Surrogate-model predictions

1. cubic Y2O3, complex of substitutional S on the O sublattice and Si substituting for Y: ML-predicted HSE06 binding energy (positive if they attract) (Fermi level at mid-gap) 1.37 eV
2. wurtzite AlN, As-on-N substitution adjacent to a single Fe atom replacing Al: ML-predicted HSE06 (remark: shallow levels aren't counted) 0/-1 thermodynamic level (from VBM) 3.42 eV
3. bixbyite In2O3 [Ia-3], single S atom replacing O as a nearest neighbour of a vacancy on the In sublattice: surrogate HSE06 energy gain upon S_O(0) + v_In(-1) → S_O–v_In(-1) 3.19 eV
4. sinoite (Si2N2O), complex of Mg replacing a Si atom and substitutional Mg on the Si sublattice: ML-HSE06 binding energy associated with Mg_Si(-2) + Mg_Si(-2) → Mg_Si–Mg_Si(-4) -2.31 eV
5. baddeleyite-type hafnia, Nb incorporated on the Hf sublattice neighboring the vanadium interstitial: ML-HSE06 binding energy (positive if they attract) (Nb_Hf(+1) + vanadium_i(+3) → Nb_Hf–vanadium_i(+4)) -0.47 eV
6. Ge-I, chromium atom at an interstitial site paired with a manganese atom at an interstitial site: surrogate HSE06 E_B (neutral) 0.93 eV
7. 2H-WSe2, Si-on-Se substitution next to the Ga_W substitutional defect: ML-HSE06 binding energy for all-neutral constituents 0.93 eV
8. cubic BAs [F-43m], Si on B's site next to interstitial Fe: estimated HSE06 (remark: shallow levels aren't counted) transition level for +2/+1 relative to the VBM 0.38 eV
9. monoclinic ZrO2 [P21/c], Al_Zr-Ta_Zr pair: ML-predicted HSE06 (remark: shallow levels aren't counted) ε(+1/0) − E_V 0.71 eV
10. CuAu-type InGaAs2, Ta replacing a Ga atom paired with a Cu_i interstitial, an ordered alloy: ML-predicted HSE06 energy lowering upon pairing, Ta_Ga(0) + Cu_i(+1) → Ta_Ga–Cu_i(+1) 0.3 eV
11. rutile GeO2 [P42/mnm], complex of Na in place of one Ge atom and interstitial Mn: estimated HSE06 pair binding energy for a Fermi level at the conduction band's bottom 1.55 eV
12. Si3N4 [P63/m], interstitial Fe diffusion, β-phase, charge +2: ML-predicted r2SCAN migration energy 0.29 eV